Task: estimate the ML-r2SCAN+rVV10 result for the As2Te3(001) (C2/m)/CaP(10-10) (P-62m) interface (remark: this method failed a lab check).
Answer: work of separation (WoS) 1.04 J m-2

Task: estimate the ML-r2SCAN+rVV10 result for the AgCoO2(0001) (P6_3/mmc)/SrSi6N8(010) (Imm2) interface (remark: this method failed a lab check).
Answer: work of separation (WoS) 1.65 J m-2